Estimated by a model fitted to DFT

Formula; Symmetry; Case; Theory; Remark; Result
monoclinic ZrO2; -; nearest-neighbor Al_Zr–Be_Zr pair; ML-HSE; shallow levels aren't counted; transition level above valence band (0/-1) 1.28 eV
A-La2O3; -; nearest-neighbor Sn_La–v_La pair; ML-HSE; shallow levels aren't counted; transition level above valence band (-2/-4) 3.95 eV
2H-WSe2; -; nearest-neighbor Al_W–Si_W pair; ML-estimated HSE; -; binding energy (positive if they attract) (Al_W(-2) + Si_W(-1) → Al_W–Si_W(-3)) -0.23 eV
β-Ga2O3; C2/m, No. 12; nearest-neighbor Cu_Ga–v_O pair; ML-estimated HSE; -; binding energy (positive if they attract) (Cu_Ga(0) + v_O(+2) → Cu_Ga–v_O(+2)) 0.88 eV